## La2Mg9O24SeTe3 in R-3m
ML-r2SCAN meta-GGA results
magnetic moment: 0.000 Bohr magnetons per atom

## BiLaO4Zn in P2_12_12_1
ML-r²SCAN shifted to the HSE06 gap with spin–orbit coupling results
energy at which direct absorption first reaches 10 per micrometre: 3.96 eV

## AgMgSc in I4mm
ML-r2SCAN meta-GGA results
volume-normalized absorption cross section of a small nanosphere in water (700–1350 nm): 6.82 μm²/μm³

## C3CeNa3O6 in R3m
ML-r²SCAN+U and HSE06 results
maximum longitudinal piezoelectric coefficient d_33*: 9.3 pC/N

## NiO6SnTa in P4_2nm, at 300 kelvin
ML-r²SCAN+U results
phonon frequency at which cumulative κ_lat reaches 90% of the total: 182 cm-1

## AlMg2 in Pnma
ML-r2SCAN meta-GGA results
imaginary dielectric function ε_2 (interband only) at 1 eV: 64

## Mg4PdSm(1 0 1) surface in Pmma
ML-r2SCAN meta-GGA results
azimuthally averaged tensile surface stress: 0.59 N/m

## LiLa4FO8 in Cmmm
ML-r2SCAN meta-GGA results
cohesive energy of the solid: 6.13 eV per atom

## CdCu2O4 in I4_1/amd, at 300 kelvin
ML-r2SCAN meta-GGA results
median speed of heat-carrying phonons: 3.19 km s⁻¹

## Hf3CuCs2Zn3 in P-62m
ML-r2SCAN meta-GGA results
E_coh with spin-orbit coupling: 3.02 eV per atom

## LaTa3O6 in P6322
ML-r2SCAN meta-GGA results
Young's modulus E: 234 GPa

## LaGaTe3 in Ama2
ML-r²SCAN with spin–orbit coupling results
r2SCAN gap with SOC: 0.70 eV